Formula	Space group	Theory	Interband ε_2 at 0.75 eV
ErGa3	R-3m	ML-r2SCAN	75